Estimates for ideal, clean interfaces

Sn(100) coating on corundum-structured In$_{2}$O$_{3}$(0001); estimated r2SCAN+rVV10 (remark: this method failed a lab check: a work of adhesion's change between two substrates); work of interfacial separation per unit area 1.4 J m⁻²
Cmcm CsCuO(100) on P42/mnm MgTa2O6(101); estimated r2SCAN+rVV10; interface separation energy 1.1 J m⁻²
P4/mmm NbRu(101) on Fm-3m Pt(110); estimated r2SCAN+rVV10; interface separation energy 5.3 J m⁻²
c-BN(110) grown on orthorhombic Rh$_{2}$O$_{3}$(100); estimated r2SCAN+rVV10; interface separation energy 1.6 J m⁻²
paraelectric BaAl$_{2}$O$_{4}$(0001) grown on hexagonal BeO(0001)A; estimated r2SCAN+rVV10; interface separation energy 2.7 J m⁻²
Pt(111) coating on C-terminated Ti$_{3}$AlC(111); estimated r2SCAN+rVV10 (remark: this method has passed no lab check, and failed one on pairs that react); work of interfacial separation per unit area 5.2 J m⁻²
orthorhombic BaPd(111) grown on fcc Pt(110); estimated r2SCAN+rVV10; interface separation energy 3.2 J m⁻²
Pm-3m TiIr3(111) on P-3m1 PdTe2(0001); estimated r2SCAN+rVV10; interface separation energy 2.4 J m⁻²
bcc Cr(110) grown on cubic BAs(110); estimated r2SCAN+rVV10 (remark: this method failed a lab check: work of separation); interface separation energy 3 J m⁻²
tetragonal RuIn$_{3}$(101) grown on rhombohedral BaTiF$_{6}$(01-12); estimated r2SCAN+rVV10; interface separation energy 0.6 J m⁻²
I4/mcm Co2B(211) on P-3m1 TiTe2(0001); estimated r2SCAN+rVV10; interface separation energy 1.3 J m⁻²
orthorhombic CaCl$_{2}$(010) grown on antifluorite K$_{2}$S(110); estimated r2SCAN+rVV10; interface separation energy 0.6 J m⁻²
cubic Sc$_{3}$InN(111) grown on trigonal Ta$_{2}$C(01-11); estimated r2SCAN+rVV10; interface separation energy 3.6 J m⁻²
Pm-3m NdCd(110) on P-43m Cu3TaS4(100); estimated r2SCAN+rVV10 (remark: this method failed a lab check: work of separation); interface separation energy 1.6 J m⁻²
P63/mmc Zn(10-10) on Pbca ZnAs(100); estimated r2SCAN+rVV10 (remark: this method failed a lab check: work of separation); interface separation energy 0.8 J m⁻²
hexagonal Re(0001) grown on hexagonal InN(0001)B; estimated r2SCAN+rVV10 (remark: this method failed a lab check: work of separation); interface separation energy 3.5 J m⁻²